crystal, symmetry, functional, density [g/cm³]
W2VNi9 intermetallic, "P4/mmm, no. 123", ML-r²SCAN, 11.5